| Formula | Symmetry | Case | Theory | Remark | Result |
|---|---|---|---|---|---|
| amorphous Al₀.₄₆Ba₀.₂Mg₀.₁₉Si₀.₁₅OxNy (N/(N+O) = 0.59) | - | - | ML-r²SCAN with HSE06's shift | a learned potential made the glass; this method failed a lab check | estimated Tauc gap 3.59 eV |
| K2Li2TiS4 | C2/m | - | ML-r²SCAN | - | hole effective mass mp* 0.88 m0 |
| La(NO₃)₃ | Cc, monoclinic | - | ML-HSE06 | - | high-frequency dielectric constant ε∞ 2.39 |
| Ca₆Ga₅FeW₃O₂₂ | P1̄, triclinic | - | ML-r²SCAN+U | - | hole effective mass mp* 10.3 m0 |
| Ti₄VSe₈ | C2/m, monoclinic | (100) slab | ML-r²SCAN | - | surface formation energy 0.38 J/m^2 |
| KPd₂GeO₅ | P2₁/c, monoclinic | - | ML-r²SCAN | - | E_f -1.22 eV atom⁻¹ |
| CdZnTe2 | I-42d | Fe on Zn's site | ML-HSE06 | further charges may be stable | ε(0/1+) − Ev 0.09 eV |
| amorphous W₀.₄₃Zn₀.₄₃Al₀.₁₄O₁.₉₃ | - | - | ML-r²SCAN | a learned potential made the glass | static dielectric constant ε0 10.6 |
| Mg₃Te₂S | Pm, monoclinic | - | ML-HSE06 | - | estimated electronic band gap 3.14 eV |
| CaPd2Se3 | P-3m1 | (0001) surface | ML-r²SCAN+rVV10 | - | valence band maximum below the vacuum level 4.87 eV |
| amorphous Ba₀.₆₅Si₀.₃₅O₁.₃₅ | - | - | ML-r²SCAN with HSE06's shift | a learned potential made the glass; this method failed a lab check | estimated Tauc gap 5.08 eV |
| Ba₂NiPtN | P4/mmm, tetragonal | - | ML-r²SCAN | - | E_f -0.63 eV atom⁻¹ |
| amorphous Sc55Ti34Zr11 oxide | - | - | ML-r²SCAN+rVV10 | a learned potential made the glass | formation energy -3.62 eV atom⁻¹ |
| MnNb₂O₆ (manganese niobate) | C2/m, monoclinic | - | ML-r²SCAN | - | modulus of rigidity 56 GPa |
| ScPd₃ on Si(110) | - | - | ML-r²SCAN | - | interface energy E_int -0.03 J/m^2 |
| Pd₄Pt₃Sn | P4/mmm, tetragonal | (001) slab | ML-r²SCAN | - | WF 4.67 eV |